About these data: all values are estimated by a machine-learned model of the named method and are neither calculated nor measured. Some random noise has been added.

For the defect in Ge (Fd-3m) made by adding a single Au interstitial to a monovacancy with four Be substituted in its first shell, the interstitial trapping energy (energy before capture minus energy after, neutral charge states throughout) expected from ML-predicted HSE06 is about 4.2 eV.
ML-predicted r2SCAN+rVV10 predicts the separation energy per unit area (after relaxation, impurity kept on the side that minimizes the energy) for the In(101)-on-VSi-ended V3Si(001) (A15 structure) interface carrying C at a coverage of 1.08 ML (remark: this method has passed no lab check, and failed one on pairs that react) to be 1.1 J/m2.
The bulk-to-interface segregation energy that ML-predicted r2SCAN assigns to interstitial Sc at the buried interface of ZrVSi-covered SiGe(001) (remark: an idealized interface) is -1.0 eV.
[ML-predicted r2SCAN] The relaxed work of separation for the Pd(001)/B-ended CuAl2-type Mo2B(001) junction incorporating 4.9 H atoms per square nanometre (remark: not checked against measurements) is about 3.35 J/m2.
We consider an extra Li atom between lattice sites as a nearest neighbour of the Cd_Si substitutional defect in silicon, for which the ML-predicted HSE06 pair binding energy (neutral charge states, negative if unbound) is 1.3 eV.
Our ML-predicted r2SCAN estimate of the work of separation (relaxed, with the impurity staying on whichever surface gives the lower energy) for an overlayer of TiN(001) on TiSi(210) (FeB structure) with Mg at an areal density of 7.2 nm^-2 at the buried interface (remark: not checked against measurements) is 0.9 J/m2.
Using ML-predicted HSE06, we find that the binding energy (cost of moving the two defects far apart, all species neutral) for W on a host lattice site in the first coordination shell of Cl on a host lattice site in Ge is 2.38 eV.
For the 1NN complex of Bi occupying one O site with Ba on the Si sublattice in ZrSiO4 (I41/amd) (remark: all defects neutral), we find the ML-predicted HSE06 pairwise binding energy to be about 5.2 eV.
As for the B-on-Si substitution at the buried interface of ZrGe-covered Si(001) (remark: an idealized interface), the segregation energy (energy change on moving the dopant from inside the semiconductor to its most stable interface site) with ML-predicted r2SCAN comes out at about -0.8 eV.
For the interface segregation energy (lowest-energy interface site minus semiconductor bulk site) of interstitial Zr at an interface site in the ScIr2 (relaxed from COD 2310175)/SiGe(110) stack (remark: an idealized interface), ML-predicted r2SCAN yields -2.40 eV.
